Surrogate-model predictions

Within ML-HSE06, the Al-on-C substitution and the F_C substitutional defect on neighbouring sites in 4H-SiC is found to have a pair binding energy for a Fermi level at mid-gap of 1.74 eV.